Compound & Symmetry & Case & Method & Electron effective mass [m_e] \\
\hline
rhombohedral ReCs$_{2}$Cl$_{6}$ & R$\bar{3}$m & - & ML-r2SCAN+U+rVV10 & 6.2 \\
monoclinic Pb$_{8}$Cu$_{12}$NpY$_{3}$S$_{24}$ & P2$_{1}$/c & - & ML-r²SCAN & 3.3 \\
orthorhombic SrCO$_{3}$·H$_{2}$O & Cmcm & - & ML-r2SCAN+rVV10 & 1.26 \\
rhombohedral IrRh$_{3}$Rb$_{4}$S$_{8}$ & R$\bar{3}$m & - & ML-r²SCAN & 0.53 \\
tetragonal Sn$_{15}$TcGe$_{32}$Si$_{16}$ & P$\bar{4}$ & carriers: electrons & ML-HSE06 with spin-orbit coupling where it matters, over all directions & 0.265 \\
cubic Sc$_{3}$AsS$_{3}$ & Pm$\bar{3}$m & - & ML-HSE06 + SOC & 0.30 \\
monoclinic BiMnLaCaO$_{6}$ & Pc & - & ML-r2SCAN+U & 1.08 \\
RbKPtP2 & Cmcm & - & ML-r2SCAN+rVV10 & 0.87 \\
rhombohedral SnMg$_{3}$Cl$_{8}$ & R$\bar{3}$m & - & ML-r2SCAN+rVV10 & 0.92 \\
monoclinic Sn$_{2}$TaTe$_{5}$I$_{3}$ & C2/m & - & ML-r2SCAN+rVV10 & 0.49 \\
orthorhombic Pa$_{10}$Ca$_{5}$Sr$_{9}$Ba$_{6}$O$_{45}$ & Immm & - & ML-r²SCAN & 14.8 \\
triclinic C$_{9}$H$_{14}$Br$_{2}$O$_{2}$ & P$\bar{1}$ & - & ML-r2SCAN+rVV10 & 6.1 \\
monoclinic GeTe$_{2}$O$_{6}$ & P2$_{1}$/c & - & ML-r2SCAN+U & 1.83 \\
C16H11F3N2O3 & P-1 & - & ML-r2SCAN+rVV10 & 8.2 \\
hexagonal ScHTe & P$\bar{6}$m2 & - & ML-r²SCAN & 0.55 \\
hexagonal Mg$_{19}$C$_{2}$N$_{8}$TeS$_{2}$ & P6$_{3}$/mmc & - & ML-r²SCAN & 0.238 \\